Q: What does ML-r²SCAN+rVV10 with HSE06 band edges give for Bi on the Se site in WSe2 in P6_3/mmc (Δμ at the growth limit of lowest defect ΔH_f) (remark: further charges may be stable)?
A: The defect formation energy at mid-gap is 1.04 eV.

Q: What does an ML model of the study of a defect (r²SCAN, against HSE06's band edges) give for an interstitial H atom in alpha-Bi2Mo3O12 (remark: further charges may be stable)?
A: The ΔE_f of the defect at midgap under optimal growth conditions for its formation is -0.13 eV.

Task: estimate the ML model of the study of a defect (r²SCAN, against HSE06's band edges) result for Pt on the Ba site in BaTiO3 in R3m (remark: further charges may be stable).
Answer: ΔE_f of the defect at midgap under optimal growth conditions for its formation 2.49 eV

Q: What does an ML model of the study of a defect (r²SCAN, against HSE06's band edges) give for C on the O site in Ba3Y2O6 in I4/mmm (remark: further charges may be stable)?
A: The ΔE_f of the defect at midgap under optimal growth conditions for its formation is 2.60 eV.

Q: What does ML-r²SCAN+rVV10 with HSE06 band edges give for interstitial Te in CdTe in P3221 (in the growth that favours it most) (remark: further charges may be stable)?
A: The defect formation energy at mid-gap is 1.30 eV.

Q: What does ML-r²SCAN with HSE06 band edges give for a F vacancy in AgSO3F in P2_1 (Δμ at the growth limit of lowest defect ΔH_f) (remark: further charges may be stable)?
A: The defect formation energy at mid-gap is 0.75 eV.

Task: estimate the ML-r²SCAN with HSE06 band edges result for N on O's site in La2O2Te in I4/mmm (in the growth that favours it most) (remark: further charges may be stable).
Answer: defect formation energy at mid-gap -0.25 eV

Q: What does ML-r²SCAN with HSE06 band edges give for an interstitial H atom in Ir2S3 in Pbcn (Δμ at the growth limit of lowest defect ΔH_f) (remark: further charges may be stable)?
A: The defect formation energy at mid-gap is 2.04 eV.

Q: What does ML-r²SCAN+rVV10 with HSE06 band edges give for Ge on In's site in AgCuInGaTe4 in I-4 (in the growth that favours it most) (remark: further charges may be stable)?
A: The defect formation energy at mid-gap is 0.66 eV.

Q: What does ML-r²SCAN with HSE06 band edges give for interstitial F in Mg7P10 in Fdd2 (in the growth that favours it most) (remark: further charges may be stable)?
A: The defect formation energy at mid-gap is 1.33 eV.

Q: What does ML-r²SCAN with HSE06 band edges give for Y on the Ca site in olivine-type Ca2GeO4 (Δμ at the growth limit of lowest defect ΔH_f) (remark: further charges may be stable)?
A: The defect formation energy at mid-gap is -0.59 eV.

Task: estimate the ML-r²SCAN with HSE06 band edges result for the As self-interstitial in Ca3AlAs3 in Pnma (Δμ at the growth limit of lowest defect ΔH_f) (remark: further charges may be stable).
Answer: defect formation energy at mid-gap 1.85 eV

Task: estimate the ML model of the study of a defect (r²SCAN+rVV10, against HSE06's band edges) result for interstitial H in BaAg2SiSe4 in I222 (remark: further charges may be stable).
Answer: ΔE_f of the defect at midgap under optimal growth conditions for its formation 1.09 eV

Task: estimate the ML model of the study of a defect (r²SCAN+rVV10, against HSE06's band edges) result for interstitial Be in Ag2HgSiTe2Se2 in C2 (remark: further charges may be stable).
Answer: ΔE_f of the defect at midgap under optimal growth conditions for its formation 1.79 eV

Q: What does ML-r²SCAN with HSE06 band edges give for O vacancy in Cs2ZrO3 in Cmcm (in the growth that favours it most) (remark: further charges may be stable)?
A: The defect formation energy at mid-gap is -0.44 eV.

Q: What does an ML model of the study of a defect (r²SCAN, against HSE06's band edges) give for Ga on Tl's site in Tl2MoSe4 in Pnma (remark: further charges may be stable)?
A: The ΔE_f of the defect at midgap under optimal growth conditions for its formation is 1.34 eV.

Q: What does ML-r²SCAN with HSE06 band edges give for Cu vacancy in Cu2GeO3 in Cc (in the growth that favours it most) (remark: further charges may be stable)?
A: The defect formation energy at mid-gap is 0.18 eV.

Task: estimate the ML-r²SCAN with HSE06 band edges result for S on the F site in BaSr3F8 in Pm-3m (Δμ at the growth limit of lowest defect ΔH_f) (remark: further charges may be stable).
Answer: defect formation energy at mid-gap 3.26 eV

Q: What does ML-r²SCAN with HSE06 band edges give for antisite Te on the Al sublattice in AgAlTeSe in I2_12_12_1 (Δμ at the growth limit of lowest defect ΔH_f) (remark: further charges may be stable)?
A: The defect formation energy at mid-gap is 1.91 eV.

Task: estimate the ML-r²SCAN with HSE06 band edges result for the Se self-interstitial in YSb3Se6 in Pmn2_1 (Δμ at the growth limit of lowest defect ΔH_f) (remark: further charges may be stable).
Answer: defect formation energy at mid-gap 1.04 eV

Q: What does ML-r²SCAN with HSE06 band edges give for an interstitial Pt atom in MgZn4S5 in P3m1 (Δμ at the growth limit of lowest defect ΔH_f) (remark: further charges may be stable)?
A: The defect formation energy at mid-gap is 2.71 eV.

Q: What does ML-r²SCAN+rVV10 with HSE06 band edges give for the As self-interstitial in Cs3GaAs2 in P-1 (Δμ at the growth limit of lowest defect ΔH_f) (remark: further charges may be stable)?
A: The defect formation energy at mid-gap is 0.60 eV.

Q: What does ML-r²SCAN with HSE06 band edges give for Si on P's site in Cd2SnGeP4 in I-4 (in the growth that favours it most) (remark: further charges may be stable)?
A: The defect formation energy at mid-gap is 1.53 eV.

Q: What does ML-r²SCAN with HSE06 band edges give for the Ba self-interstitial in BaSiO3 in P-1 (Δμ at the growth limit of lowest defect ΔH_f) (remark: further charges may be stable)?
A: The defect formation energy at mid-gap is 1.94 eV.